Rough figures, taken from calculations and perturbed at random.

In approximate HSE06 with spin–orbit coupling, the hole barrier from the first layer into the second associated with the InxAl1−xP (x = 0.5)/GaAs1−xPx (x = 0.0625) heterojunction on AlAs0.75P0.25(001) is about -0.73 eV.
Within the approximate r2SCAN (VASP, relaxed, cells: 2, spin orbit: False) approximation, the shift of the electron barrier for the antimony impurity occupying silicon site 1 in plane 2, surrounded by 4 Si, at an amorphous Pt0.50Si0.50 contact on silicon (sample 4) takes the value -0.4 eV.
The approximate HSE06 result for the transition level above valence band (+1/-3) of the complex formed by carbon incorporated on the oxygen sublattice and nitrogen incorporated on the oxygen sublattice in monoclinic hafnium dioxide (remark: a level of C_O–N_O may be missing) is about 3.8 eV.
Applied to the complex formed by fluorine incorporated on the oxygen sublattice and nitrogen incorporated on the oxygen sublattice in periclase (magnesia), approximate HSE06 gives the binding energy (positive if they attract) (between neutral defects) as about 4.7 eV.
With the approximate r2SCAN functional, the migration barrier (in all three dimensions) for migration of the antimony interstitial in zinc-blende ZnTe (1- charge state) (remark: The final single points moved r2SCAN's barrier by +0.14 eV, so it depends on the k-points, or on which electronic state a run finds) works out to 0.18 eV.
For the complex formed by niobium incorporated on the tungsten sublattice and a vacant sulfur site in 2H-tungsten disulphide (No. 194), the approximate HSE06 binding energy (positive if they attract) (between neutral defects) is about -0.5 eV.
For reference, the approximate HSE06 binding energy (positive if they attract) (between neutral defects) for the complex formed by titanium incorporated on the silicon sublattice and an interstitial hydrogen atom in 4H-silicon carbide is 0.95 eV.
For Cl solute in Pt at 450 K, we find the approximate r2SCAN free energy of segregation to grain boundaries to be -1.0 eV.
For Bi substituting for As or P at the In0.5Ga0.5As/InP(001) interface (1.43 × 10¹⁴ atoms per square centimeter), the segregation energy (from the interior of In0.5Ga0.5As) expected from approximate HSE06 is 0.00 eV.
When I-42d CdSnP2(110) on R-3m RbNdSe2(10-11) (remark: 4f levels left out) is treated with approximate r2SCAN+rVV10 with HSE06 band edges, the conduction offset (film less substrate) is 0.23 eV.
The value we adopt for the approximate r2SCAN+rVV10 with HSE06 band edges conduction offset (film less substrate) of a TiO2(100) [P4_2/mnm]/rhombohedral ZnPtF6(11-20) heterostructure is -0.1 eV.
For the complex formed by sulfur incorporated on the nitrogen sublattice and yttrium incorporated on the aluminum sublattice in wurtzite aluminum nitride (No. 186) (remark: at or just beyond a band edge in HSE06), we find the approximate HSE06 transition level above valence band (0/-1) to be 5.5 eV.
For reference, the approximate HSE06 binding energy (positive if they attract) (Sn_In(+1) + v_In(0) → Sn_In–v_In(+1)) for the complex formed by tin incorporated on the indium sublattice and a vacant indium site in monoclinic IGZO (No. 10, alloy with ordered site occupancy) (remark: the host may rearrange around Sn_In–v_In(+1); the host may rearrange around v_In(0)) is -0.01 eV.
In approximate HSE06, the migration barrier (in all three dimensions) associated with migration of the carbon interstitial in zinc-blende gallium antimonide (neutral charge state) is 1.09 eV.
Approximate r2SCAN (VASP, relaxed) | a-Ti0.62Si0.38/Si contact sample #1 with Si-site Al in the film (site #12, neighbors 8 × Ti, 1 × Si) | segregation energy from the bulk | about 0.1 eV
